# Surrogate-model predictions for known or invented materials (not calculations)

## a-B$_{27.7}$Al$_{9.9}$Ge$_2$O$_{60.4}$
ML-r2SCAN meta-GGA results
remark: a learned potential made the glass
static dielectric constant: 4.38

## amorphous Pb54P46 oxide
ML-r2SCAN meta-GGA results
remark: a learned potential made the glass
static dielectric constant: 14.9

## a-Si$_{12.3}$Hf$_{11.3}$Ti$_{9.7}$O$_{66.7}$
ML-r2SCAN meta-GGA results
remark: a learned potential made the glass
static dielectric constant: 12.0

## a-Si$_{17.4}$Nb$_9$Ta$_{4.7}$O$_{68.9}$
ML-r2SCAN meta-GGA results
remark: a learned potential made the glass
static dielectric constant: 8.3

## a-Hf$_{25}$Si$_{4.9}$Ta$_3$O$_{67.2}$
ML-r2SCAN meta-GGA results
remark: a learned potential made the glass
static dielectric constant: 16.0

## a-Nb$_{20.9}$Al$_{10.8}$O$_{68.4}$
ML-r2SCAN meta-GGA results
remark: a learned potential made the glass
static dielectric constant: 16.2

## a-Si$_{20.6}$Al$_{8.7}$Y$_{5.1}$Zr$_{1.8}$O$_{60.7}$N$_{3.2}$
ML-r2SCAN meta-GGA results
remark: a learned potential made the glass
static dielectric constant: 7.31

## amorphous Si72B13Ca9Al6 oxynitride with 55% N
ML-r2SCAN meta-GGA results
remark: a learned potential made the glass
static dielectric constant: 7.29

## amorphous Ta66Ti25Zr9 oxide
ML-r2SCAN meta-GGA results
remark: a learned potential made the glass
static dielectric constant: 21.4

## a-In$_{16.4}$Sn$_{14.5}$Pb$_{5.7}$Al$_{1.5}$O$_{61.8}$
ML-r2SCAN meta-GGA results
remark: a learned potential made the glass
static dielectric constant: 16.4

## a-Si$_{30.8}$Sc$_3$O$_{66.2}$
ML-r2SCAN meta-GGA results
remark: a learned potential made the glass
static dielectric constant: 4.35

## a-LaC$_3$ (2.815 g/cc)
ML-r2SCAN meta-GGA results
remark: a learned potential made the glass
static dielectric constant: 16.6